Estimates, from a fitted model

# ML-estimated compression modulus [GPa]; ML-estimated characteristic Debye temperature [K]; ML-estimated coefficient of thermal conductivity [W/(m K)]
La0.2Sm1.8MnPtO6, 170 362 2.2
ErInSe, 62 209 12
Li3TbBr6, 21 186 0.62
EuCoO3, 180 441 5.9
LaNi4Sb12, 90 271 11
TeS, 17 166 1.9
Al3Sc0.8Zr0.2, 90 551 36
LaTmFe3S6, 76 300 1.4
CeIn4Sb12, 46 190 4.2
Sr0.3Ba0.7Al4O7, 110 536 3.2
KBiS2O8, 39 309 1.5
TaMn3Ni8, 180 400 28
Mg4SiO6, 140 795 7.2
CuSr(CO3)2, 68 396 2.4
EuLaO3 (#62), 130 362 3.2
Fe0.98Te0.83Se0.17, 35 196 2.5
In2Pb, 37 104 21
Si0.4Ge2.6Bi3O10.5, 69 325 1.6
GaH3, 9 257 6.0
AlCdAsO5, 100 426 3.4
Sc3S4 (#12), 80 444 16
Ba2MnSn2O7Cl, 80 305 2.0
K5YV2Cl2O12, 31 281 1.3
RbTiSi2N6, 90 521 4.7
ScZr2Pt2Si, 170 309 4.3
Dy3CaC, 54 224 2.2
RbCrS2, 61 318 2.3
NaP(SiO3)2, 58 507 2.8
Li3FeS3, 35 343 2.6
HoMn3H9, 69 477 5.8
EuHO2 (Pnma), 90 357 4.7
Ba2BeCu2As2F4, 64 281 2.2